Estimated by a model fitted to DFT

ML-predicted HSE06 run on zircon, ZrSiO4, Ta-on-Zr substitution with the In_Si substitutional defect as its nearest neighbour (remark: shallow levels aren't counted) finished: -1/-2 level relative to the VBM = 6.07 eV
ML-predicted HSE06 run on silicon, nearest-neighbor pair of an extra, interstitial Na atom and a Fe interstitial (remark: shallow levels aren't counted) finished: ε(+2/+1) referenced to the valence band edge = 0.33 eV
ML-predicted HSE06 run on monoclinic HfO2 in P21/c, nearest-neighbor pair of a vacant hafnium site and substitutional nitrogen on the oxygen sublattice (remark: shallow levels aren't counted) finished: thermodynamic charge transition level (+1/-2) from the valence band = 2.68 eV
ML-HSE06 run on rock-salt MgO, C_O substitutional defect and the Be-on-Mg substitution on neighbouring sites (remark: shallow levels aren't counted) finished: energy of the +6/+4 transition above the valence band top = 0.63 eV
ML-estimated HSE06 run on 4H-SiC, nearest-neighbor pair of Sn replacing a Si atom and S in place of one Si atom (remark: shallow levels aren't counted) finished: E(+2/+1) − E_VBM = 1.91 eV
surrogate HSE06 run on monoclinic ZrO2 in P21/c, As-on-O substitution with Co at an interstitial site as its nearest neighbour (remark: shallow levels aren't counted) finished: thermodynamic +7/+6 level above the valence band = 1.38 eV
estimated HSE06 run on wurtzite GaN in P63mc, single Ag atom replacing Ga paired with Zn occupying one Ga site at nearest-neighbour distance (remark: shallow levels aren't counted) finished: energy of the -1/-2 transition above the valence band top = 1.35 eV
ML-estimated HSE06 run on beta-Ga2O3 in C2/m, Sn_Ga-Ga_i complex (remark: shallow levels aren't counted) finished: location of ε(+4/+2) above the valence band edge = 3.1 eV
ML-HSE06 run on α-Al2O3, Mn_Al-Be_i pair (remark: shallow levels aren't counted) finished: transition level above valence band (-1/-2) = 7.32 eV
ML-estimated HSE06 run on zinc-blende GaAs, Mg on the Ga sublattice adjacent to Cu occupying one Ga site (remark: shallow levels aren't counted) finished: ε(0/-1) referenced to the valence band edge = 0.09 eV
surrogate HSE06 run on rutile SnO2, complex of lanthanum in place of one tin atom and a niobium atom occupying a tin site (remark: shallow levels aren't counted) finished: +1/0 thermodynamic level (from VBM) = 0.44 eV
ML-predicted HSE06 run on alpha-quartz GeO2 in P3121, C_i interstitial beside P replacing a Ge atom (remark: shallow levels aren't counted) finished: ε(0/-1) − E_V = 4.3 eV
ML-estimated HSE06 run on wurtzite ZnO in P63mc, nearest-neighbour configuration of Te substituting for O and F on the O sublattice (remark: shallow levels aren't counted) finished: energy of the +2/+1 transition above the valence band top = 0.09 eV
estimated HSE06 run on cubic diamond (C), Cl_i-H_i complex (remark: shallow levels aren't counted) finished: transition level above valence band (+2/+1) = 0.02 eV
estimated HSE06 run on w-AlN, Ca in place of one Al atom beside As replacing a N atom (remark: shallow levels aren't counted) finished: +5/+4 level, VBM-referenced = 0.04 eV
ML-estimated HSE06 run on c-BN, Fe_B-Cu_i complex (remark: shallow levels aren't counted) finished: energy of the 0/-1 transition above the valence band top = 5.3 eV
estimated HSE06 run on Si2N2O in Cmc21, gallium in place of one nitrogen atom next to a V_O vacancy (remark: shallow levels aren't counted) finished: -1/-2 thermodynamic level (from VBM) = 5.12 eV
surrogate HSE06 run on wurtzite BeO in P63mc, B_Be-Cr_i pair (remark: shallow levels aren't counted) finished: position of the -1/-2 level above the VBM = 7.82 eV
ML-estimated HSE06 run on hafnon (HfSiO4), nearest-neighbour configuration of Y occupying one Hf site and a single Hf vacancy (remark: shallow levels aren't counted) finished: -3/-5 thermodynamic level (from VBM) = 2.51 eV
surrogate HSE06 run on α-quartz SiO2 in P3221, interstitial Na directly beside one F atom in an interstitial position (remark: shallow levels aren't counted) finished: transition level for +1/0 relative to the VBM = 0.89 eV
estimated HSE06 run on rhombohedral LaAlO3, complex of a Nb atom occupying a La site and W replacing an Al atom (remark: shallow levels aren't counted) finished: position of the +2/+1 level above the VBM = 3.72 eV
estimated HSE06 run on A-type La2O3, interstitial O beside a Mg_La substitution (remark: shallow levels aren't counted) finished: thermodynamic charge transition level (-1/-3) from the valence band = 2.32 eV
ML-estimated HSE06 run on C-type Sc2O3, nearest-neighbour configuration of a single Cu interstitial and the C_O substitutional defect (remark: shallow levels aren't counted) finished: +5/+3 charge-state transition energy above the VBM = 2.47 eV
estimated HSE06 run on beta-Si3N4 in P63/m, As_N-Zn_Si complex (remark: shallow levels aren't counted) finished: E(+3/+2) − E_VBM = 0.51 eV
estimated HSE06 run on Hf0.5Zr0.5O2 in hafnia's polar orthorhombic form, with Hf and Zr in alternate (001) planes, Fe_Zr substitutional defect next to the Sc-on-Hf substitution (remark: shallow levels aren't counted) finished: transition level above valence band (+2/+1) = 0.39 eV
estimated HSE06 run on tetragonal SrTiO3 in I4/mcm, Li_Sr-Sb_Sr complex (remark: shallow levels aren't counted) finished: transition level above valence band (0/-2) = 3.27 eV
ML-estimated HSE06 run on In0.5Ga0.5As, with In and Ga in alternate (001) planes (the real alloy is mostly random), complex of F on the As sublattice and a single O atom replacing As at nearest-neighbour separation (remark: shallow levels aren't counted) finished: +3/+1 level, VBM-referenced = 0.19 eV
ML-estimated HSE06 run on zinc-blende InP, one N atom in an interstitial position in the first coordination shell of the S-on-P substitution (remark: shallow levels aren't counted) finished: +2/+1 level, VBM-referenced = 0.08 eV
surrogate HSE06 run on zinc-blende CdTe, one C atom in place of a host Te atom next to the Li_i defect (remark: shallow levels aren't counted) finished: transition level above valence band (+1/-1) = 0.2 eV
estimated HSE06 run on Cu2O in Pn-3m, Br on O's site next to interstitial vanadium (V, which isn't a vacancy) (remark: shallow levels aren't counted) finished: (0/+) level relative to the valence band maximum = 1.35 eV
estimated HSE06 run on bixbyite In2O3 in Ia-3, lanthanum atom occupying an indium site beside substitutional calcium on the indium sublattice (remark: shallow levels aren't counted) finished: 0/-1 level relative to the VBM = 0.91 eV
surrogate HSE06 run on 2H-WSe2, In on W's site next to W on Se's site (remark: shallow levels aren't counted) finished: +1/0 ionization level above the VBM = 0.02 eV